Wherever a method is named below, the value is a machine-learned estimate of what it would give, not a calculation or measurement. Some random noise has been added.

The ML-HSE06 result for the Eb for neutral defects (isolated defects minus complex) of the (Cu_i + Sr_Si) complex in diamond cubic Si (Fd-3m, cubic) is about 2.3 eV.
Evaluating the work of separation after relaxation for Rh(111) on CoSi(001) with 6.3e14 atoms/cm² of S trapped beneath the film (remark: this method has passed no lab check, and failed one on pairs that react) with ML-r²SCAN+rVV10 gives 1.3 J m-2.
Applied to interstitial Na next to interstitial Zr in BN (F-43m), ML-HSE06 gives the binding energy (positive if they attract) (between neutral defects) as 3.22 eV.
According to ML-r2SCAN, the relaxed adhesion energy (work per area to split the interface, minimized over which surface keeps the impurity) for Au(111) bonded to SrO(001) with 3.8e14 C atoms per square centimetre in between (remark: not checked against measurements) equals 1.27 J m-2.
For the pairing energy (positive = bound) for neutral defects for a sulfur substitutional on oxygen neighboring carbon in an interstitial position in bixbyite indium oxide (Ia$\bar{3}$), the ML-HSE06 value is -0.3 eV.
In the ML-r²SCAN+rVV10 description of the Cu(001)/VSi-terminated V3Si(001) stack with an amount of Cl equivalent to 0.46 ML between the layers (remark: this method has passed no lab check, and failed one on pairs that react), the relaxed work of separation (impurity left on the energetically preferred surface) is about 0.7 J m-2.
For a single vanadium interstitial in the interfacial region of TiCr2/Si(111) (remark: an idealized interface), the ML-r2SCAN bulk-to-interface segregation energy is -2.3 eV.
Turning to a Bi_N-C_N pair in h-boron nitride (No. 194), the ML-HSE06 association energy for neutral pair from neutral constituents (isolated defects minus complex) amounts to 1.34 eV.
For reference, the ML-HSE06 binding energy (neutral pair from neutral constituents, positive if bound) for the vacancy–Sb complex (VZr–SbHf) in ordered Hf$_{0.5}$Zr$_{0.5}$O$_2$ (Pc, ordered alloy phase) is about 3.81 eV.
The pairing energy (positive if bound) for neutral defects that ML-HSE06 assigns to a complex of Cl replacing F and Se replacing F in cubic calcium fluoride is 0.42 eV.
In this work, the binding energy E_b for neutral defects (positive = bound) for the B–vacancy complex (Bᵢ–V_{O}) in IGZO (InGaZnO₄) (P2/m, chemically ordered alloy) at the ML-HSE06 level is 0.4 eV.
Applied to the complex formed by an As-on-O substitution and a H-on-O substitution in cubic scandium oxide, ML-HSE06 gives the pair binding energy (> 0 is attractive) for neutral pair from neutral constituents as -0.16 eV.
The table lists the ML-HSE06 binding energy (positive means attraction) for neutral defects for the Auᵢ–Wᵢ center in wurtzite aluminium nitride as 3.4 eV.
The ML-HSE06 functional places the total cluster binding energy for a dopant-vacancy complex of composition PIn2V in Ge (remark: all defects neutral) at 3.28 eV.
